glassy ZnO-doped SiO2 (3 mol% ZnO) by ML-r²SCAN with HSE06's shift (remark: a learned potential made the glass; this method failed a lab check) -> predicted E_Tauc 7.39 eV
monolayer PdS2 on TiTe2 by ML-r²SCAN+rVV10 -> work of adhesion W_adh for rigid separation 0.27 J m⁻²
a-Ba0.9Nb0.1O1.15/4H-SiC insulator-semiconductor interface by ML-r²SCAN with hybrid band edges (remark: a learned potential made the glass; this method failed a lab check) -> ΔEc (Ba0.9Nb0.1O1.15 minus 4H-SiC) -0.42 eV
Al with I in solid solution (550 K) by ML-r2SCAN -> grain-boundary segregation free energy ΔG_seg -1.79 eV
P-3m1 MgCl2(0001) on P42/nmc HfO2(001) by ML-r²SCAN+rVV10 with HSE06 band edges -> valence band offset Ev(MgCl2) − Ev(HfO2) -0.08 eV
a-Ti0.9Si0.1O2/3C-SiC insulator-semiconductor interface by ML-r²SCAN with hybrid band edges (remark: a learned potential made the glass; this method failed a lab check) -> ΔEc (Ti0.9Si0.1O2 minus 3C-SiC) 0.89 eV
HfIr3 on a diamond(111) substrate by ML-r²SCAN with HSE06 band edges (remark: this method failed a lab check) -> electron Schottky barrier 4.27 eV
NaBiS2 in R-3m by ML-HSE06+D3 -> predicted energy band gap 2.02 eV